Approximate values: calculated results with some random noise added.

Within approximate DFT-HSE06, the top of the highest hop in which the guest moves for Ga migration by the vacancy mechanism in GeO2 (P42/mnm, rutile, on Ge's site, paired with a vacancy of Ge, charge -5) (remark: The guest and the vacancy have formal charges of one sign, so they may repel, and be kept together only by the definition) comes to about 1.37 eV.
Approximate DFT-r2SCAN top of the highest hop in which the guest moves for diffusion of the F_N-V_N complex in zinc blende boron nitride (F-43m, charge state +3) (remark: The guest and the vacancy have formal charges of one sign, so they may repel, and be kept together only by the definition): 4.32 eV.
The entry for diffusion of the N_O-V_O complex in garnet Y₃Al₅O₁₂ (Ia-3d, charge state -1) (remark: At the highest saddle the closed shell isn't the lowest electronic state) records the approximate DFT-r2SCAN top of the highest hop in which the guest moves as 2.47 eV.
In the approximate DFT-HSE06 description of diffusion of the C_O-V_O complex in wurtzite zinc monoxide (P6₃mc, charge state 0), the top of the highest hop in which the guest moves is about 1.1 eV.
For diffusion of the Ga_Al-V_Al complex in wurtzite aluminium nitride (P6₃mc, charge state -3), we find the approximate DFT-r2SCAN top of the highest hop in which the guest moves to be about 1.68 eV.
The short answer is that the approximate DFT-r2SCAN top of the highest hop in which the guest moves for diffusion of the Si_Zn-V_Zn complex in zinc blende ZnS (F-43m, charge state 0) is 2.6 eV.
For diffusion of the Si_Ga-V_Ga complex in zinc blende gallium(III) antimonide (F-43m, charge state -2), the top of the highest hop in which the guest moves at the approximate DFT-r2SCAN level of theory is 2.2 eV.
For the top of the highest hop in which the guest moves for diffusion of the Cd_Zn-V_Zn complex in wurtzite zinc monoxide (P6₃mc, charge state -2), the approximate DFT-r2SCAN value is about 0.0 eV.
What does approximate DFT-r2SCAN give for the top of the highest hop in which the guest moves of N migration by the vacancy mechanism in C (Fd-3m, diamond-cubic, on C's site, paired with a vacancy of C, charge -1, unpaired electrons: 2) (remark: If the spin changes on the way, to 0 unpaired electrons, the barrier in r2SCAN could be as low as 5.76 eV; If the spin changes on the way, to 0 unpaired electrons, the barrier in HSE06 could be as low as 6.05 eV, or lower if opposite spins part)? about 4.9 eV.
We report the approximate DFT-HSE06 top of the highest hop in which the guest moves for diffusion of the S_O-V_O complex in wurtzite zinc monoxide (P6₃mc, charge state 0) (remark: In r2SCAN, at the highest saddle, a mostly filled level lies 0.18 eV above the host's conduction edge, so with that method's gap the defect may not hold this charge there) as about 2.38 eV.
Using approximate DFT-r2SCAN, we find that the top of the highest hop in which the guest moves for W migration by the vacancy mechanism in Rh (Fm-3m, fcc, on Rh's site, paired with a vacancy of Rh) is about 2.09 eV.
Here the top of the highest hop in which the guest moves for N migration by the vacancy mechanism in GeO2 (P3121, α-quartz, on O's site, paired with a vacancy of O, charge -1) (remark: At the highest saddle the closed shell isn't the lowest electronic state) is given by approximate DFT-r2SCAN as 2.59 eV.
[approximate DFT-r2SCAN] The top of the highest hop in which the guest moves for diffusion of the Sc_Y-V_Y complex in bixbyite yttrium sesquioxide (Ia-3, charge state -3) is 2.42 eV.
The top of the highest hop in which the guest moves that approximate DFT-HSE06 assigns to diffusion of the Ga_Ti-V_Ti complex in rutile titanium(IV) oxide (P4₂/mnm, charge state -5) (remark: The guest and the vacancy have formal charges of one sign, so they may repel, and be kept together only by the definition) is about 1.6 eV.
